Note: every value here is a machine-learned estimate of the named method's result; none was calculated or measured. Some random noise has been added.

In the ML-HSE06 description of the defect formed when a vacancy on the W sublattice captures an extra vanadium atom between lattice sites in bulk 2H-WS2, the neutral binding energy (referenced to the two isolated neutral defects, positive if pairing is favoured) is about 6.1 eV.
Within ML-HSE06, the neutral binding energy (referenced to the two isolated neutral defects, positive if pairing is favoured) for the H_i defect directly beside a single Ni interstitial in zinc-blende CdTe comes to about 2.00 eV.
Question: For the Au(111)/lithium niobate-type LiNbO3(11-20) interface with a sheet density of 1.1e15 Zr atoms per cm² (remark: not checked against measurements), what is the relaxed work of separation (impurity left on the energetically preferred surface) in ML-r2SCAN? Answer: 2.1 J/m².
Using ML-HSE06, we find that the binding energy (energy released when two neutral defects form a neutral pair) for the Pd-on-Ti substitution and Au on the Ti sublattice in adjacent positions in the TiO2 (P42/mnm) lattice is about 0.52 eV.
Within ML-r2SCAN, the interfacial segregation energy (energy at the preferred interface site, taking the semiconductor interior as zero) for Se substituting for Si at the junction of TiAl and Si(111) (remark: an idealized interface) comes to -2.6 eV.
Method: ML-r2SCAN; property: interfacial work of separation (both surfaces relaxed, impurity retained by the one that binds it more strongly); structure: the Sn(100)/W-ended WC(0001) (tungsten carbide structure) interface with 2.3e14 atoms/cm² of F (remark: not checked against measurements); value: 1.9 J/m2.
ML-HSE06 puts the capture energy (drop in energy on adding one neutral interstitial to the neutral cluster) for a single Nb interstitial bound to the vacancy-dopant cluster Se4V in Ge at about 1.76 eV.
For substitutional Ta on the Si site as a nearest neighbour of Zr on a host lattice site in Si (Fd-3m), the binding energy (energy released when two neutral defects form a neutral pair) at the ML-HSE06 level of theory is 2.6 eV.
For the N-on-O substitution in the first coordination shell of interstitial Cu in bixbyite Sc2O3, the ML-HSE06 neutral binding energy (referenced to the two isolated neutral defects, positive if pairing is favoured) is 3.9 eV.
For reference, the ML-r2SCAN+rVV10 relaxed work of separation (impurity left on the energetically preferred surface) for an interface holding B at 14.4 atoms per nm² between Cu(001) and Mo2N(001) (anti-anatase structure) (remark: this method has passed no lab check, and failed one on pairs that react) is 3.8 J/m2.
ML-r2SCAN interfacial work of separation for In(101) on tetragonal zirconia-type HfO2(001) with 2.9 atoms of N per square nanometre trapped beneath the film (remark: not checked against measurements): 0.6 J/m².
As for the ScGe (CrB type)/Si(110) interface with the Zr interstitial (remark: an idealized interface), the interfacial dopant segregation energy with ML-r2SCAN comes out at about -2.19 eV.
Q: What is the ML-HSE06 binding energy (drop in energy from two distant neutral defects to one neutral pair) for a single Al atom replacing Si next to a single vanadium atom replacing Si in Si? A: 1.15 eV.
For Ni(111) in contact with Ti-ended Ti3AlC2(0001) (312 MAX structure) across an interface containing P at 1/2 monolayer coverage (remark: this method has passed no lab check, and failed one on pairs that react), the work of separation expected from ML-r2SCAN+rVV10 is 4.6 J/m².
In this work, the pairwise binding energy for the nearest-neighbour configuration of the Si_As substitutional defect and one Cr atom in an interstitial position in GaAs (F-43m) (remark: all defects neutral) at the ML-HSE06 level is 1.1 eV.
For monolayer MoTe2 with one As atom in place of a host Te atom sitting right next to an adsorbed B atom, we find the ML-HSE06 pairing energy (isolated neutral defects minus neutral pair, positive if bound) to be 1.3 eV.
Applied to Ni2Ga3 on Ge(001) with N at a site normally held by Ge at the interface (remark: an idealized interface), ML-r2SCAN gives the segregation energy (final minus initial energy as the dopant leaves the semiconductor interior for the best interface site) as -1.4 eV.
